Properties predicted by machine learning for real and hypothetical materials.

Compound, Space group, Theory, Result
TlYBr4, Pm, ML-r2SCAN+rVV10, electron effective mass for density of states calculations 1.92 m0
ZnGa, P6/mmm, ML-DFT-r2SCAN, second-order elastic constant C12 54 GPa
La3CuGeSe7, P6_3, ML-r2SCAN+rVV10, predicted volume deformation potential of the minimum direct band gap 0.43 eV
Mg4VN4, P-1, ML-DFT-r2SCAN, Pugh's ratio B/G 1.87
RbMgBO3, P213, ML-DFT-HSE06, magnetization M 0.000 Bohr magnetons per atom
Ca3La2Ga2, C2/m, ML-DFT-r2SCAN, Fermi velocity vF (rms) 2.58 ×10⁵ m/s
Ta2V3Ru, R-3m, ML-DFT-r2SCAN, maximum plasma frequency 4.22 eV
Sr4PdIn, P4/mmm, ML-DFT-r2SCAN, bare Drude plasma energy 2.99 eV
Rb3LaCe2Te6, P1, ML-r2SCAN with spin–orbit coupling, valence-band linear Rashba/Dresselhaus spin-splitting coefficient 0.1176 eV Å
CuGa2AsS2, I-4m2, ML-r2SCAN+rVV10, spacing of the two lowest conduction bands in the spin channel of the CBM 0.88 eV
Nd2Ti2O7, P4_12_12, ML-DFT-r2SCAN, ε0 − ε∞ 39.4
Mn4CrMo3O16, P-42m, ML-r2SCAN+U, volume 12.5 Å³/atom